README: all listed values are machine-learned estimates of what the stated method would give and should not be cited as calculations or measurements. Some random noise has been added.

Applied to interstitial Na at the buried interface of HfGa2 (relaxed from COD 1522868)-covered Ge(001) (remark: an idealized interface), ML-r2SCAN gives the bulk-to-interface segregation energy as -0.91 eV.
Density functional theory with ML-r2SCAN puts the interfacial segregation energy (energy at the preferred interface site, taking the semiconductor interior as zero) for an extra Mn atom between lattice sites at the interface that Ge(110) forms with NiSi2 (remark: an idealized interface) at about -3.4 eV.
The ML-r2SCAN data give the segregation energy per dopant atom for an interface between ErBi (relaxed from COD 1539423) and Si(110) containing a single In atom replacing Si (remark: an idealized interface) as -1.58 eV.
For Al occupying one Ge site at the interface between Sr5Ge3 and Ge(110) (remark: an idealized interface), ML-r2SCAN gives the interface segregation energy as about -0.45 eV.
ML-r2SCAN | Te on a host lattice site where Pt meets Si(001) (remark: an idealized interface) | solute segregation energy (energy with the dopant at its preferred interface site less that with it in the semiconductor) | about -1.9 eV
The predicted bulk-to-interface segregation energy for substitutional Sb at the junction of Hf (hcp) and Si(110) (remark: an idealized interface), using ML-r2SCAN, is about -0.93 eV.
For the PdGa5/Si(110) interface with the Pt_i defect (remark: an idealized interface), we find the ML-r2SCAN segregation energy (negative when the best interface site is more stable than a site inside the semiconductor) to be -2.65 eV.
This section concerns an interface between TaSi2 (CrSi2 type) and SiGe(110) containing a single W interstitial (remark: an idealized interface), whose interface segregation energy (referenced to the dopant inside the semiconductor, negative if the best interface site attracts it) in ML-r2SCAN is about -3.2 eV.
The ML-r2SCAN prediction for the interface segregation energy of a substitutional Al atom at the interface between PdTe2 (relaxed from COD 2004955) and SiGe(110) (remark: an idealized interface) is -1.3 eV.
Result for Te on a host lattice site in the interfacial region of AuGa2/SiGe(001) (remark: an idealized interface), ML-r2SCAN level, interfacial dopant segregation energy: about -2.07 eV.
In this work, the segregation energy (minimum dopant energy over interface sites minus its energy within the semiconductor) for an interstitial Li atom at the boundary between Si(001) and a film of Ni3Sn4 (remark: an idealized interface) at the ML-r2SCAN level is -1.05 eV.
